Estimated by a model fitted to DFT

Task: estimate the ML-estimated r2SCAN+rVV10 result for Ia-3 Dy2O3(110) on Ia-3 Lu2O3(110).
Answer: work of interfacial separation 2.9 J m-2

Q: What does ML-estimated r2SCAN+rVV10 give for Ce(111) on SrMoO4(001) (scheelite structure) (remark: this method failed a lab check: a work of adhesion's change between two substrates)?
A: The work of separation (WoS) is 1.53 J m-2.

Q: What does ML-estimated r2SCAN+rVV10 give for cubic LaSn3(110) on monoclinic Nb2Se(100)?
A: The work of interfacial separation is 1.46 J m-2.

Q: What does ML-estimated r2SCAN+rVV10 give for F-43m ZnS(110) on Pm-3m K3AuO(110)?
A: The work of interfacial separation is 0.51 J m-2.